Neural-network predictions

Compound	Symmetry	System	Functional	Remark	Result
SnSi₁₁Se₁₁	P3m1	temperature: 300	ML-r²SCAN	-	mean lattice thermal conductivity with one isotope of each element at 300 K by the Boltzmann equation in r2SCAN 5.2 W/(m K)
Ir(100) contact to monolayer BiOCl	-	-	ML-r2SCAN+rVV10	-	unrelaxed work of separation 0.69 J/m²
Ca2ZrO4	Pbam	temperature: 300	ML-r2SCAN+rVV10	-	mean lattice thermal conductivity with one isotope of each element at 300 K by the Boltzmann equation in r2SCAN 9.6 W/(m K)
non-crystalline AsSeS (atomic ratio As:Se:S = 16:74:10)	-	-	ML-r2SCAN+rVV10	a learned potential made the glass	density 4.06 g/cm³
Ti(112̄0) contact to monolayer MoTe₂	-	-	ML-r2SCAN+rVV10	-	unrelaxed work of separation 2.40 J/m²
TlMnO₂N₅	Cc	-	ML-HSE06	-	electronic permittivity 3.82
Mg8SnGe2Mo16O37	Ima2	-	ML-HSE06, on the structure from r2SCAN+U	-	electronic permittivity 4.89
germanium(IV) sulfide (GeS₂)	Fdd2	astatine-for-sulfur substitution (At_S)	ML-HSE06	further charges may be stable	transition level above valence band (+1/0) 1.99 eV
Zr₂Be₃Ge	P6₃/mmc	-	ML-r²SCAN	-	plasma frequency 3.50 eV
MgSrTe₂	Pmc2₁	vacancy-mediated magnesium self-diffusion, ion charge: 2, path: the easiest	ML-HSE06 on a learned potential's paths	-	migration barrier 0.77 eV
Sr₂Pd₄CuGa₃	P4̄m2	-	ML-r²SCAN	-	estimated band gap 0.00 eV
amorphous Si72Al25Y3 oxynitride with 34% N	-	-	ML-HSE06	a learned potential made the glass	estimated gap with tail states 4.62 eV
CdMnTa₂O₈	C2	-	ML-r2SCAN+U	-	formation energy -2.54 eV per atom
phosphorus pentabromide (PBr₅)	P4/nmm	(301) surface	ML-r2SCAN+rVV10	-	ionization potential 6.55 eV
GaSb/InAlSb (6.25% In) on a (001) InP substrate	-	-	ML-HSE06 + SOC	this method failed a lab check	hole barrier from the first layer into the second 0.41 eV
non-crystalline La₂₂.₈Zn₁₅.₂Ti₄.₂O₅₇.₈	-	-	ML-r2SCAN+rVV10	a learned potential made the glass	formation energy -3.03 eV/atom